Source of all values: a machine-learned model estimating the named method's output, not calculations or measurements. Some random noise has been added.

Note on Ni (111) deposited over 4.1 atoms of oxygen per square nanometre on AlN (10-10) (remark: not checked against measurements): relaxed separation work (lower of the values for leaving the impurity on the film or on the substrate) with ML-predicted r2SCAN is 1.6 J/m².
Applied to an overlayer of Cu (001) on Sb2O3 (100) with an amount of carbon equivalent to 0.62 ML at the buried interface (remark: not checked against measurements), ML-predicted r2SCAN gives the work of separation after relaxation as 0.08 J/m².
Estimated binding energy of the complex (neutral pair from neutral constituents, > 0 is attractive) for the Pd_{Si}-Pt_{i} complex in silicon (Si) (ML-predicted HSE06): about 1.9 eV.
Based on ML-predicted r2SCAN+rVV10, the work of adhesion (energy per area to part the interface into relaxed surfaces, leaving the impurity where the energy is lower) for a layer of TiN (001) on a substrate of OsO2 (110) with 5.0 atoms of chlorine per square nanometre sandwiched between them (remark: this method has passed no lab check, and failed one on pairs that react) is estimated at about 1.6 J/m².
What does ML-predicted HSE06 give for the Eb (isolated defects minus complex) for neutral pair from neutral constituents of Sc on Si's site next to Y on Si's site in diamond cubic Si (Fd-3m)? 2.6 eV.
Estimated binding energy (positive if they attract) (between neutral defects) for a pair made of bromine substituting for sulfur and interstitial hydrogen (Br_S–H_i) in 2H-molybdenum(IV) sulfide (ML-predicted HSE06): 1.0 eV.
Question: For a defect pair of an interstitial H atom and an interstitial Nb atom (H_i–Nb_i) in anatase titania, what is the binding energy (positive if they attract) (between neutral defects) in ML-predicted HSE06? Answer: -0.07 eV.
For an interface between TiRu and Si (001) containing an extra molybdenum atom between lattice sites (remark: an idealized interface), the ML-predicted r2SCAN segregation energy (final minus initial energy as the dopant leaves the semiconductor interior for the best interface site) is -2.3 eV.
For the relaxed work of separation for Bi (0001) on Pd2Si (10-11) with a sheet density of 7.0e14 sulfur atoms per cm² trapped beneath the film (remark: not checked against measurements), the ML-predicted r2SCAN value is 0.17 J/m².
Going by ML-predicted HSE06, the binding energy (energy released on pairing) for neutral pair from neutral constituents for Ca(Zn)–V(Zn) in zinc telluride (#216) should be 1.0 eV.
If ML-predicted r2SCAN is used for chlorine at an interstitial site at the interface of Ge (001) with an overlayer of a-Lu0.8Nb0.2O1.7 (remark: an idealized interface; a learned potential made the glass), the resulting best-site segregation energy (interface minus semiconductor interior) is -3.3 eV.
According to ML-predicted r2SCAN+rVV10, the work of separation after relaxation for a layer of Mo (110) on a substrate of LiF (001) with 9.5e14 atoms/cm² of sulfur sandwiched between them (remark: this method failed a lab check: a work of adhesion's change between two substrates) equals about 0.34 J/m².
Note on the cobalt–palladium complex (Co<sub>Ge</sub>–Pd<sub>i</sub>) in α-Ge: pairing energy (neutral pair from neutral constituents, > 0 is attractive) with ML-predicted HSE06 is 1.76 eV.
For the neutral complex binding energy of the nearest-neighbour pair of palladium substituting for Mo and the hydrogen-on-Se substitution in 1L MoSe2, ML-predicted HSE06 yields 2.0 eV.
The ML-predicted HSE06 value of the binding energy (positive if they attract) (between neutral defects) for the Sc-vacancy pair (Sc_Ce–V_O) in fluorite CeO2 is 0.88 eV.
